Surrogate-model predictions for materials that may not exist.

ML-DFT (r2SCAN) run on GdHfSbO6 (P312) finished: estimated VBM–CBM gap = 4.09 eV
ML-DFT (r2SCAN) run on HoTiBi2S5ClO5 (P42mc) finished: static dielectric constant ε0 = 39.0